C15 Laves phase Ir₂Ce / ML-r2SCAN / compression modulus: 199 GPa